Estimates, from a fitted model

For each compound: ML-estimated C13 [gigapascals]; ML-estimated Debye θ [K]; ML-estimated shear modulus μ [gigapascals]; ML-estimated formation energy [eV/atom]
ZrSi0.4925Ge1.4775 is 80 446 80 -0.70
ZrBe2 is 58 553 90 -0.28
TbHo6Nb2VO18 is 90 427 73 -3.55
MgRuO3 is 120 541 73 -1.90
AsGeZnF11 is 15 270 15 -2.38
CsNaO4Se is 19 249 14 -1.62
Mo0.75W0.25Se2 is 11 252 35 -0.75
ZnIF is 12 175 11 -1.64